{"compound": "amorphous Ba2Sc2O5 on monolayer MoS2", "method": "ML-r²SCAN with hybrid band edges", "remark": "a learned potential made the glass; this method failed a lab check", "conduction-band offset ΔEc (Ba2Sc2O5 relative to MoS2) [eV]": 3.44}
{"compound": "YSc3O6", "space_group": "P21/m", "system": "F interstitial defect", "method": "an ML model of the study of a defect (r²SCAN, against HSE06's band edges)", "remark": "further charges may be stable", "defect formation enthalpy at mid-gap EF under the growth conditions most favourable to the defect [eV]": 2.25}
{"compound": "Fe9Pb", "space_group": "P4/m", "method": "ML-DFT-r2SCAN", "modulus of rigidity (G) [GPa]": 50}
{"compound": "Al3CrCo12Mo4", "space_group": "Cm", "method": "ML-DFT-r2SCAN", "ωp [eV]": 1.92}
{"compound": "PaGeO4F", "space_group": "C2/m", "method": "ML-DFT-r2SCAN", "hole effective mass [mₑ]": 2.42}
{"compound": "I-42d CuBSe2(101) covered by R-3m RbTbSe2(10-14)", "method": "ML-r²SCAN+rVV10 with HSE06 band edges", "remark": "4f levels left out", "valence-band edge of RbTbSe2 above that of CuBSe2 [eV]": -0.78}
{"compound": "Sr2PbO4", "space_group": "Pbam", "method": "ML-DFT-r2SCAN", "Tr(κL)/3 of the isotopically pure material at room temperature (BTE, r2SCAN functional) [W/(m·K)]": 6.6}
{"compound": "1L-HfS2/ZrSiS interface", "method": "ML-r²SCAN+rVV10 with HSE06 band edges", "remark": "this method failed a lab check", "n-type barrier height [eV]": 0.27}
{"compound": "RbFrEr4Ta2W4O24", "space_group": "C2", "method": "ML-PBE0", "remark": "without LO-TO splitting", "highest optical phonon frequency at Γ [cm⁻¹]": 960}
{"compound": "RhSi/Ge(100) contact", "method": "ML-r²SCAN with HSE06 band edges", "remark": "this method failed a lab check", "n-type barrier height [eV]": 0.64}
{"compound": "C10H16BrN3", "space_group": "Cc", "method": "ML-r²SCAN+rVV10", "conduction-band effective mass [mₑ]": 6.6}
{"compound": "PtTeSe3", "space_group": "P-1", "method": "ML-r²SCAN+rVV10", "modulus of rigidity (G) [GPa]": 15.2}
{"compound": "Fe(110) bonded to LiGaO2(100)", "method": "ML-r²SCAN+rVV10 with HSE06 band edges", "n-type barrier height [eV]": 1.44}
{"compound": "LuInS3", "space_group": "Imma", "method": "ML-DFT-r2SCAN", "hole effective mass [mₑ]": 0.95}
{"compound": "CrO3", "space_group": "P4/nmm", "system": "(101) surface plane, from the bulk band edges", "method": "ML-DFT-r2SCAN", "IP [eV]": 8.40}
{"compound": "NdAuB4", "space_group": "Pbam", "system": "(010) surface plane", "method": "ML-DFT-r2SCAN", "electron work function [eV]": 4.29}